amorphous La39Si31Zn30 oxide; ML-r²SCAN (remark: a learned potential made the glass); static k value: 15.1
glassy 48.6Ga2O3–38.3In2O3–13.1ZrO2 (mol%); ML-r²SCAN (remark: a learned potential made the glass); static k value: 14.3
glassy 48.3Al2O3–24.1Ta2O5–20.7TiO2–6.9HfO2 (mol%); ML-r²SCAN (remark: a learned potential made the glass); static k value: 13.3
glassy Ta22Te66Se12; ML-r²SCAN (remark: a learned potential made the glass); static k value: 23.9
glassy C68W32 (2.539 g/cc); ML-r²SCAN (remark: a learned potential made the glass); static k value: 15.7
glassy 64ZnO–36SiO2 (mol%); ML-r²SCAN (remark: a learned potential made the glass); static k value: 8.8
amorphous Ge32Se49Te19; ML-r²SCAN (remark: a learned potential made the glass); static k value: 11.7
glassy 57.1Al2O3–31.9SiO2–10.9B2O3 (mol%); ML-r²SCAN (remark: a learned potential made the glass); static k value: 6.86